Approximate values from a learned model for real and hypothetical materials (not first-principles results):

| formula | space group | functional | result |
|---|---|---|---|
| Te₁₂H₁₃NO₂ | #4 | ML-r2SCAN+rVV10 | negative ratio of transverse to axial strain 0.285 |
| HfZrMoZn | #99 | ML-r²SCAN | SOC-corrected cohesive energy 4.85 eV per atom |
| (NO)(SO3Br) | P21/c | ML-r2SCAN+rVV10 shifted to the HSE06 gap | birefringence value (Δn) at λ = 589 nm 0.55 |
| BaMn2Sb2 | P-3m1 | ML-r2SCAN+rVV10 | Debye-averaged speed of sound 2.44 km s⁻¹ |